Every entry in this file is a machine-learned estimate of what the listed functional would return, not a calculated or measured result. Some random noise has been added.

The estimated r2SCAN data give the segregation energy (best interface site versus semiconductor bulk, negative values favour pile-up) for an extra Al atom between lattice sites located at the SiGe(100)/Ca0.8Ge0.2O1.2 boundary (remark: an idealized interface; a learned potential made the glass) as -3.8 eV.
Density functional theory with estimated HSE06 puts the E_bind for neutral pair from neutral constituents (energy released on pairing) for the Fe_{Ga}–Co_{i} complex in zinc-blende GaAs at 0.8 eV.
Applied to the nickel monoaluminide (110)-on-zirconium carbide (001) interface carrying 0.42 ML of Mn (remark: not checked against measurements), estimated r2SCAN gives the interfacial work of separation (both surfaces relaxed, impurity retained by the one that binds it more strongly) as 2.8 J/m2.
For C on a host lattice site at the boundary between silicon(100) and a film of yttrium dihydride (remark: an idealized interface), the dopant segregation energy expected from estimated r2SCAN is -0.5 eV.
The entry for a complex of a native oxygen interstitial and nitrogen substituting for oxygen in rutile tin dioxide (P42/mnm, #136) records the estimated HSE06 pairing energy (neutral defects, > 0 is attractive) as 1.7 eV.
When Ni on Ga's site next to Se on P's site in zinc-blende GaP (F-43m) is treated with estimated HSE06, the association energy (neutral pair from neutral constituents, positive = bound) is 0.4 eV.
At the estimated r2SCAN level, the dopant segregation energy for the YGe/silicon(111) heterointerface hosting vanadium at an interstitial site (remark: an idealized interface) is -1.4 eV.
The estimated r2SCAN result for the bulk-to-interface transfer energy (dopant energy at the best interface site minus that in the semiconductor) of P substituting for Si at the silicon(100) face beneath a layer of europium (remark: an idealized interface) is -1.5 eV.
For gold(111) in contact with Mo-terminated dimolybdenum boride (001) across an interface containing a sheet density of 1.3e15 O atoms per cm² (remark: this method has passed no lab check, and failed one on pairs that react), the estimated r2SCAN+rVV10 relaxed work of separation (impurity left on the energetically preferred surface) is 0.5 J/m2.
[estimated HSE06] The pair binding energy for a pair of adjacent defects in tungsten diselenide monolayer comprising Zn substituting for W and the V_W defect (remark: all defects neutral) is 0.8 eV.
Estimated HSE06 | vanadium at the aluminum position next to a sulfur interstitial defect in alpha-Al2O3 (R-3c) | binding energy for neutral pair from neutral constituents (positive means attraction) | 5.0 eV
Estimated r2SCAN predicts the segregation energy per atom (most stable interface position minus a position inside the semiconductor) for a substitutional C atom at the interface of silicon(100) with an overlayer of Si0.9Ge0.1O2 (remark: an idealized interface; a learned potential made the glass) to be about -1.1 eV.
Note that the estimated HSE06 binding energy (positive if they attract) (between neutral defects) for the carbon-aluminum pair (C_O–Al_Sc) in cubic Sc2O3 (Ia-3, #206) is about -0.40 eV.
The estimated HSE06 result for the neutral-pair binding energy of a pair of adjacent defects in tungsten disulfide monolayer comprising one Br atom in place of a host S atom and substitutional Si on the S site is about 1.70 eV.
